Neural-network predictions for real and hypothetical materials:

Q: What does ML-r²SCAN give for Co0.64Ni0.14Ca0.13Al0.09 glass (remark: a learned potential made the glass; the modulus is about 15% above a fully relaxed glass's)?
A: The E is 96 GPa.

Task: estimate the ML-r²SCAN result for Zr0.62Cu0.24Si0.14 glass (remark: a learned potential made the glass; the modulus is about 15% above a fully relaxed glass's).
Answer: E 91 GPa

Task: estimate the ML-r2SCAN+rVV10 result for amorphous Ta76Sr24 oxide (remark: a learned potential made the glass).
Answer: E 78 GPa

Task: estimate the ML-r2SCAN+rVV10 result for amorphous B-H-Si (18 at.% H and 12 at.% Si, balance B, 2.146 g/cm3) (remark: a learned potential made the glass).
Answer: E 198 GPa

Q: What does ML-r2SCAN+rVV10 give for amorphous silicon aluminum zirconium boron oxynitride (Al/(Si+Al+Zr+B) = 0.16, Zr/(Si+Al+Zr+B) = 0.07, B/(Si+Al+Zr+B) = 0.05, N/(N+O) = 0.6) (remark: a learned potential made the glass)?
A: The E is 176 GPa.

Task: estimate the ML-r2SCAN+rVV10 result for amorphous Hf0.77Ta0.13Sc0.1O2.02 (remark: a learned potential made the glass).
Answer: E 143 GPa

Q: What does ML-r2SCAN+rVV10 give for amorphous La0.32Ti0.29B0.24Si0.15O1.72 (remark: a learned potential made the glass)?
A: The E is 79 GPa.

Q: What does ML-r²SCAN give for Zr0.58Y0.29Al0.13 glass (remark: a learned potential made the glass; the modulus is about 15% above a fully relaxed glass's)?
A: The E is 60 GPa.

Q: What does ML-r2SCAN+rVV10 give for amorphous Si0.38N0.52O0.1 (2.595 g/cm3) (remark: a learned potential made the glass)?
A: The E is 236 GPa.

Q: What does ML-r2SCAN+rVV10 give for amorphous Ti65Ba21Nb14 oxide (remark: a learned potential made the glass)?
A: The E is 86 GPa.

Task: estimate the ML-r2SCAN+rVV10 result for amorphous Si33Ba28Al27W12 oxide (remark: a learned potential made the glass).
Answer: E 54 GPa

Q: What does ML-r2SCAN+rVV10 give for amorphous Sr0.61B0.39O1.195 (remark: a learned potential made the glass)?
A: The E is 53 GPa.

Task: estimate the ML-r2SCAN+rVV10 result for amorphous Hf0.46Si0.25Zr0.21Ta0.08O2.04 (remark: a learned potential made the glass).
Answer: E 114 GPa

Task: estimate the ML-r2SCAN+rVV10 result for amorphous zirconium silicon tantalum oxynitride (Si/(Zr+Si+Ta) = 0.17, Ta/(Zr+Si+Ta) = 0.13, N/(N+O) = 0.05) (remark: a learned potential made the glass).
Answer: E 122 GPa

Q: What does ML-r²SCAN give for B₃₅C₈Fe₅₇ glass (remark: a learned potential made the glass; the modulus is about 15% above a fully relaxed glass's)?
A: The E is 228 GPa.

Q: What does ML-r2SCAN+rVV10 give for amorphous Ge0.58Al0.17Sr0.13W0.12O1.905 (remark: a learned potential made the glass)?
A: The E is 56 GPa.